Every entry in this file is a machine-learned estimate of what the listed functional would return, not a calculated or measured result. Some random noise has been added.

Next is Li on Si's site next to interstitial Ti in diamond cubic Si (Fd-3m), where estimated HSE06 puts the pairing energy (neutral pair from neutral constituents, positive if bound) at about 2.9 eV.
The interstitial trapping energy for the complex formed when a single Zr interstitial joins a cluster of one Se substituted next to a vacancy in diamond-cubic Ge (Fd-3m) (remark: all defects neutral), according to estimated HSE06, is 2.7 eV.
Entry for Al on a host lattice site at the Si(110) face beneath a layer of TiAl (L10) (remark: an idealized interface): estimated r2SCAN segregation energy = -1.11 eV.
Evaluating the complex binding energy (> 0 is attractive) for neutral defects for the La-Re pair (La(Ge)–Re(Ge)) in diamond-cubic Ge (Fd-3m, cubic) with estimated HSE06 gives 1.92 eV.
Property: interfacial segregation energy; system: C on a host lattice site sitting between the Ti<sub>2</sub>Pd film and the Si(110) surface (remark: an idealized interface); estimated r2SCAN value: -1.5 eV.
Estimated r2SCAN predicts the interface segregation energy for one Sb atom in place of a host Si atom at an interface site in the ScB<sub>12</sub>/Si(001) stack (remark: an idealized interface) to be -0.94 eV.
For the Li_i defect at the boundary between Ge(111) and a film of LaPt<sub>2</sub> (relaxed from COD 1523578) (remark: an idealized interface), we find the estimated r2SCAN energy of segregation (dopant at the optimal interface site minus dopant in the semiconductor) to be -0.7 eV.
Going by estimated HSE06, the binding energy (positive if they attract) (between neutral defects) for the W-Ni pair (W(Ti)–Ni(i)) in tetragonal STO should be 1.9 eV.
The table lists the estimated r²SCAN+rVV10 work of separation after relaxation for an interface holding 0.60 ML of Mn between Co(0001) and rock salt-type TiC(110) (remark: this method has passed no lab check, and failed one on pairs that react) as 3.8 J/m2.
In estimated r2SCAN, the work of separation after relaxation associated with Cu(111) on rhombohedral trifluoride-type AlF<sub>3</sub>(01-12) with 12.5 atoms/nm² of F between them (remark: not checked against measurements) is 0.47 J/m2.
